Estimates for ideal, clean interfaces

compound & theory & remark & work of separation per unit area [J/m2] \\
\hline
orthorhombic V$_{3}$B$_{4}$(001) on orthorhombic VB(111) & ML-estimated r2SCAN+rVV10 & - & 4.96 \\
Fd-3m MgCu2(111) on Pm-3m ScAl3(100) & ML-estimated r2SCAN+rVV10 & - & 3.05 \\
hexagonal YGa$_{2}$(10$\bar{1}$1) on tetragonal K$_{2}$HgO$_{2}$(001) & ML-estimated r2SCAN+rVV10 & this method failed a lab check: work of separation & 0.62 \\
cubic VN(100) on tetragonal Y$_{2}$BiO$_{2}$(103) & ML-estimated r2SCAN+rVV10 & - & 1.29 \\